Estimated by a model fitted to DFT

We ran ML-predicted r²SCAN+rVV10 on triclinic In4Sn3O12(001) deposited on monoclinic Y2SiO5(11-1) and found that its work of separation is 1.9 J/m². When R-3 BaSnF6(10-10) on P-3m1 Er2O2Se(01-11) is calculated with ML-predicted r²SCAN+rVV10, the work of separation is 0.6 J/m². When orthorhombic Sc2S3(001) deposited on tetragonal InGaAs2(100) [zincblende (110)] is calculated with ML-predicted r²SCAN+rVV10, the work of separation is 0.5 J/m². We ran ML-predicted r²SCAN+rVV10 on cubic YPd3(100) deposited on face-centered cubic Al(100) and found that its work of separation is 4.9 J/m². When P4/mmm MnPt(110) on C2/m As2Te3(001) is calculated with ML-predicted r²SCAN+rVV10 (remark: this method failed a lab check: work of separation), the work of separation is 1.9 J/m². When Pnma Co2Si(101) on Fm-3m Ag(110) is calculated with ML-predicted r²SCAN+rVV10, the work of separation is 2.7 J/m². When tetragonal YSi2(103) deposited on hexagonal close-packed Os(10-10) is calculated with ML-predicted r²SCAN+rVV10, the work of separation is 3.9 J/m². When tetragonal BaZrN2(001) deposited on cubic GeTe(100) is calculated with ML-predicted r²SCAN+rVV10, the work of separation is 0.7 J/m².